Compound; Symmetry; System; Theory; Remark; Result
orthorhombic Ga₂MgO₄; Pnma, No. 62; (111) surface, from the bulk band edges; ML-r2SCAN; -; E_vac − E_VBM 7.45 eV
monoclinic GdN₄NbSi; C2/c, No. 15; -; ML-r2SCAN; -; electronic contribution to the dielectric constant 7.00
monoclinic LiSe₂TlZn; C2/m, No. 12; -; ML-HSE06+D3; without LO-TO splitting; highest phonon wavenumber at q = 0 (without LO–TO splitting) 370 cm-1
K₀.₅Na₀.₅NbO₃/PbHf₀.₅Sn₀.₅O₃ heterostructure on SrSnO₃(001); -; -; an ML model of a dielectric-dependent hybrid + spin-orbit coupling; this method failed a lab check; conduction band lineup (PbHf₀.₅Sn₀.₅O₃ measured from K₀.₅Na₀.₅NbO₃) 1.03 eV
GaP (100)/cubic C (111); -; -; ML-r²SCAN+rVV10 with HSE06 band edges; -; valence band lineup (GaP measured from C) 0.52 eV
monoclinic CuF₅In; C2/c, No. 15; -; ML-r2SCAN; -; conduction-band effective mass 12.4 m_0
Ta2Si on AlGaAs2(110); -; -; ML-r²SCAN with HSE06 band edges; this method failed a lab check; n-type barrier height 0.74 eV
Hf-ended SrHfO₃ (010) with a TiN (001) overlayer; -; -; ML-r²SCAN+rVV10; this method failed a lab check; ideal work of separation 2.20 J m-2
KNdS₂ (101̄4) on K₃P (101̄0); -; -; ML-r²SCAN+rVV10; this method failed a lab check; ideal work of separation 0.42 J m-2
rhombohedral DyNaSe₂; R3̄m, No. 166; Mo atom occupying a Se lattice site, under the most favorable growth conditions for the defect; ML-r²SCAN+rVV10 with HSE06 band edges; further charges may be stable; formation energy for EF in the middle of the band gap 3.04 eV
(HfO₂)₀.₃₇₄(Ta₂O₅)₀.₁₉₄(ZrO₂)₀.₃₃₅(Lu₂O₃)₀.₀₉₇ glass; -; -; ML-r²SCAN+rVV10; a learned potential made the glass; mass density ρm 7.99 g/cm^3
amorphous Zn0.9Ge0.1O1.1 on GaN; -; -; ML-r²SCAN with hybrid band edges; "a learned potential made the glass; this method failed a lab check"; conduction band lineup (Zn₀.₉Ge₀.₁O₁.₁ measured from GaN) -0.42 eV
tetragonal Co₂HfSc₃Zn₁₈; P4̄m2, No. 115; -; ML-r2SCAN; -; estimated bandgap 0.00 eV
(TeO₂)₀.₈₅₇(Bi₂O₃)₀.₁₄₃ glass; -; -; ML-r²SCAN+rVV10; a learned potential made the glass; formation energy relative to the pure elements -1.16 eV atom⁻¹
Nb2O5; Pmma; -; ML-r2SCAN; -; estimated bandgap 2.16 eV
rhombohedral CaCdSSe; R3m, No. 160; T = 300 K; ML-r²SCAN+rVV10; -; lattice contribution to thermal conductivity in the isotopically pure limit 3.6 W/(m·K)
rhombohedral AsCo₃Cr₂S₁₅Tl₂Y₃; R3̄, No. 148; -; ML-r2SCAN; -; E_form -0.98 eV atom⁻¹
Bi14W5O36; C2; interstitial H; an ML model of the study of a defect (r²SCAN, against HSE06's band edges, with one trapped carrier's self-interaction removed); further charges may be stable; defect formation energy E_f (EF at midgap, most favorable chemical potentials) 0.16 eV
trigonal CaF₆V₂; P3̄1m, No. 162; -; ML-r²SCAN+U; without LO-TO splitting; highest phonon wavenumber at q = 0 (without LO–TO splitting) 464 cm-1
La₀.₆₄Si₀.₃₂Sr₀.₀₂Y₀.₀₂O₁.₃₀₅N₀.₂₃ glass; -; -; ML-r2SCAN; a learned potential made the glass; energy of formation (E_form) -3.14 eV atom⁻¹
trigonal BFe₁₀Ge₆; P3̄1m, No. 162; -; ML-r2SCAN; -; free-carrier plasma frequency 2.57 eV
orthorhombic La₅SrTe₅; Amm2, No. 38; -; ML-r²SCAN+rVV10; -; bulk modulus K 54 GPa
NiB48As8; Cm; -; ML-HSE06; -; estimated bandgap 1.67 eV
WSi₂ (001) with an Ir (111) overlayer; -; -; ML-r²SCAN+rVV10; this method failed a lab check; ideal work of separation 4.97 J m-2